Estimated by a model fitted to DFT

Compound; System; Method; Binding energy of the pair in charge state -1 [eV]
polar orthorhombic HfO2; W substituting for Hf as a nearest neighbour of substitutional W on the Hf site; ML-HSE06; 0.34